Estimated by a model fitted to DFT

Q: What does surrogate r2SCAN+rVV10 give for InGaP2(001) [P-4m2] [zincblende (100)] on CuInO2(01-12) [R-3m]?
A: The work of separation is 0.71 J/m².

Q: What does surrogate r2SCAN+rVV10 give for Zr3AlN(021) [Cmcm] on MgAu(110) [Pm-3m]?
A: The work of separation is 2.66 J/m².

Q: What does surrogate r2SCAN+rVV10 give for NbSb2(10-1) [C2/m] on KBrO3(11-20) [R3m] (remark: this method failed a lab check: work of separation)?
A: The work of separation is 0.51 J/m².

Q: What does surrogate r2SCAN+rVV10 give for Ti3B4(001) [Immm] on InSb(110) [F-43m] (remark: this method failed a lab check: work of separation)?
A: The work of separation is 1.94 J/m².

Task: estimate the surrogate r2SCAN+rVV10 result for Nb3B2(110) [P4/mbm] on RuB2(100) [Pmmn].
Answer: work of separation 4.55 J/m²

Q: What does surrogate r2SCAN+rVV10 give for Mo2C(010) [Pbcn] on Ni3C(10-14) [R-3c]?
A: The work of separation is 4.92 J/m².

Task: estimate the surrogate r2SCAN+rVV10 result for NbC(100) [Fm-3m] on SrHBr(001) [P4/nmm] (remark: this method failed a lab check: work of separation).
Answer: work of separation 0.37 J/m²

Q: What does surrogate r2SCAN+rVV10 give for P42/mmc PtS(101) on Pca21 ZrO2(100)?
A: The work of separation is 1.04 J/m².

Q: What does surrogate r2SCAN+rVV10 give for CuAu3(100) [Pm-3m] on YbIn(100) [Pm-3m]?
A: The work of separation is 2.89 J/m².

Task: estimate the surrogate r2SCAN+rVV10 result for Cmcm Nb2B3(010) on Pbca ZnAs(010) (remark: this method failed a lab check: work of separation).
Answer: work of separation 2.45 J/m²

Q: What does surrogate r2SCAN+rVV10 give for Hf2Si(001) [I4/mcm] on GaN(100) [F-43m] (remark: this method failed a lab check: work of separation)?
A: The work of separation is 5.62 J/m².

Q: What does surrogate r2SCAN+rVV10 give for YSi(010) [Cmcm] on CrO2(100) [P4_2/mnm]?
A: The work of separation is 3.29 J/m².

Task: estimate the surrogate r2SCAN+rVV10 result for Al(110) [Fm-3m] on NbIr(110) [P4/mmm].
Answer: work of separation 3.92 J/m²

Q: What does surrogate r2SCAN+rVV10 give for N-terminated TaN(10−12) (tungsten carbide structure) with a CuAu(101) overlayer (remark: this method has passed no lab check, and failed one on pairs that react)?
A: The work of separation is 1.52 J/m².

Task: estimate the surrogate r2SCAN+rVV10 result for Al(100) [Fm-3m] on PmPo(100) [Fm-3m].
Answer: work of separation 1.24 J/m²

Q: What does surrogate r2SCAN+rVV10 give for Mo(111) [Im-3m] on CdTe(111)A [F-43m] (remark: this method failed a lab check: work of separation)?
A: The work of separation is 2.15 J/m².